ML-r²SCAN predicts that the Ta-V compound Ta₇V in Cmmm (remark: probably metallic, and in good metals electrons carry most of the heat) has a minimum lattice thermal conductivity of 0.682 W/(m K). ML-r²SCAN gives the Ag-Pd-Pt compound Ag₈PdPt₂ in Immm a states at the Fermi level of 0.289 per eV per atom. ML-r²SCAN+rVV10 gives gold aluminum tantalum selenide (Au₂AlTa₂Se₄) in P3m1 a formation energy with spin-orbit coupling of -0.58 eV/atom. ML-r²SCAN gives barium yttrium zirconium arsenide (Ba₂YZrAs₄) in P2/m a daylight through a 10 nm film of 48.9 %.